# ML estimates (not first-principles results)

We ran ML-HSE06 on non-crystalline SiYAlOxNy (Si:Y:Al = 59:33:8, O:N = 70:30) (remark: a learned potential made the glass) and found that its estimated band gap including tail states is 4.55 eV. When AcWO4 [P21/c] is calculated with ML-r2SCAN+U, the estimated band gap is 1.59 eV. We ran ML-r2SCAN+rVV10 with HSE06 band edges on Fm-3m CaF2(110) on Pnma Sr3GeO(100) and found that its band offset VBM(CaF2) − VBM(Sr3GeO) is -7.25 eV. We ran ML-r2SCAN on the Ni2Ge/N-terminated diamond(111) metal-semiconductor junction and found that its energy per unit interface area is 4.69 J m⁻². We ran ML-r2SCAN+D4 on Ga6Se [P-3m1] and found that its shear modulus G is 25.7 GPa. We ran ML-r2SCAN on Y10Ni4PtAu [Pmmn] and found that its estimated band gap is 0.00 eV. When amorphous SiO2/HfO2 with an oxide layer of 75% La and 25% Pb is calculated with ML-r2SCAN (remark: a learned potential made the glass; this method failed a lab check; the HfO2 is largely crystalline), the V_th shift is -0.739 V. We ran ML-r2SCAN+rVV10 with HSE06 band edges on the Bi(0001)/CaO(001) (rock salt type) interface and found that its electron barrier height is 3.65 eV. When NiGaCrO4 [Imma] is calculated with ML-r2SCAN+U and HSE06, the optical dielectric constant is 4.28. When Ca2(BO3)Cl(011) [P21/c] (from the bulk band edges) is calculated with ML-HSE06, the ionization potential is 6.67 eV. We ran ML-r2SCAN on SrCa2Mg4Zr12 [P-3] and found that its B_0 is 55 GPa. When non-crystalline Hf0.67Si0.29Al0.04O1.98 is calculated with ML-r2SCAN+rVV10 (remark: a learned potential made the glass), the mass density is 7.07 g/cm^3. We ran ML-r2SCAN+rVV10 and HSE06 on LiYAlGaBr8 [Cm] and found that its total (electronic + ionic) dielectric constant is 9.1. We ran ML-r2SCAN on the Sc–Ga antisite pair in ScZnGaAl [Pmmm] (charge: 0) and found that its ΔE for site exchange of a nearby atom pair is 2.07 eV. When Th6Pd16In7(221) [Fm-3m] is calculated with ML-r2SCAN, the E_surf is 1.27 J m⁻². We ran ML-r2SCAN on Ag3Zr on amorphous SiO2 (remark: a learned potential made the glass; this method failed a lab check) and found that its effective work function is 3.89 eV. We ran ML-r2SCAN+rVV10 on C3H6N8 [P-1] and found that its estimated band gap is 3.89 eV. When K2NaTb3Ni6P6 [C222] is calculated with ML-r2SCAN, the room-temperature resistivity is 33.7 μΩ·cm. We ran ML-r2SCAN+rVV10 on the RuB2(001) [Pmmn]/CaP(10-10) [P-62m] interface (remark: this method failed a lab check) and found that its work of separation (WoS) is 2.44 J m⁻². We ran ML-r2SCAN with HSE06 band edges on B-site Ge in LaBO3 [Ama2] (remark: further charges may be stable) and found that its trap level E_t − E_v (0/+1) is 3.15 eV. We ran ML-HSE06 on Cs2SnSe3 [P21/c] and found that its ΔH_f is -1.02 eV/atom. When Cs2SnF6 [P-3m1] (for T = 300 K) is calculated with ML-r2SCAN, the k_L (no isotope scattering) is 0.85 W/(m·K). When CaAgZnAl(100) [F-43m] is calculated with ML-r2SCAN, the E_surf is 0.76 J m⁻². When the Zn0.1875Cd0.8125Se/Cd0.5Mg0.5S0.4375Se0.5625 heterojunction, (110) orientation, at the in-plane lattice constant of InP is calculated with ML-HSE06+SOC (remark: this method failed a lab check), the band offset CBM(Cd0.5Mg0.5S0.4375Se0.5625) − CBM(Zn0.1875Cd0.8125Se) is 0.47 eV.